Estimates from a network trained on simulations for known or invented materials (not simulated directly):

Within ML-r2SCAN+D3, amorphous Sb24Si15Ga6Se55 (remark: a learned potential made the glass) is found to have an estimated gap without tail states of 1.66 eV.
K0.5Na0.5NbO3/LaScO3 on KTaO3(001) was studied in an ML model of a dielectric-dependent hybrid + spin-orbit coupling (remark: this method failed a lab check), where its hole barrier from the first layer into the second equals 0.08 eV.
Within ML-r2SCAN+U, H3LiMo2O10Sr2 (C2/m, #12) is found to have an estimated band gap of 4.53 eV.
Cu10In2Mg2Pd2Rh (Ibam, #72) was studied in ML-r²SCAN, where its formation energy equals -0.14 eV per atom.
Within ML-r²SCAN, amorphous Ge0.55Se0.3Si0.15 (remark: a learned potential made the glass) is found to have a static dielectric constant of 17.5.
Within ML-r²SCAN, amorphous S42Al30Y28 oxide (remark: a learned potential made the glass) is found to have a formation energy of -2.94 eV/atom.
tungsten(100) (Pm-3n)/rhombohedral barium hexafluorostannate (11-20) was studied in ML-r2SCAN+rVV10 (remark: this method failed a lab check), where its work of separation equals 1.42 J/m².
The (31-1) surface of Na2Zr9C6O6 (C2/m) was studied in ML-r²SCAN, where its surface energy equals 1.18 J/m².
Sr2CrSbO6 (Fm-3m) was studied in ML-r2SCAN+U, where its electron effective mass equals 0.53 electron masses.
Within ML-GGA-PBEsol, Ge4Ni3 (C2/m, #12) is found to have a bulk modulus of 142 GPa.
Within ML-r2SCAN+rVV10, amorphous Zr0.5Ta0.39Nb0.11O2.25 (remark: a learned potential made the glass) is found to have a formation energy of -3.31 eV/atom.
Within ML-r²SCAN, Y11Nb3Se24 (P1) is found to have a hole mass of 1.66 m_e.